{"compound": "orthorhombic BaLaNO3Si", "space_group": "Pnma", "method": "ML-r2SCANh", "static k value": 21}
{"compound": "Ti5Se4(110) [I4/m]/FeS2(100) [Pa-3] interface", "method": "ML-r2SCAN+rVV10", "remark": "this method failed a lab check", "work of separation per unit area [J m⁻²]": 1.2}
{"compound": "orthorhombic AgCa3In2", "space_group": "Cmmm", "method": "ML-r²SCAN", "bulk modulus B [GPa]": 38}
{"compound": "AlOxNy glass (O:N = 13:87)", "method": "ML-r2SCAN with HSE06's shift", "remark": "a learned potential made the glass; this method failed a lab check", "predicted E_Tauc [eV]": 3.8}
{"compound": "LiBiSI2", "space_group": "P3m1", "system": "(0001) surface", "method": "ML-r²SCAN", "ionization potential (IP) [eV]": 6.3}
{"compound": "monoclinic Au4Mg3Sn2", "space_group": "C2/m", "method": "ML-r²SCAN", "Drude plasma energy ħΩ_p [eV]": 5.8}
{"compound": "BeGe2Ga2", "space_group": "Pmmn", "system": "(231) surface, from the bulk band edges", "method": "ML-HSE", "ionization potential (IP) [eV]": 4.7}
{"compound": "GaN(000-1) covered by Au2Ga", "method": "ML-r2SCAN with HSE06 band edges", "remark": "this method failed a lab check", "n-type Schottky barrier [eV]": 1.3}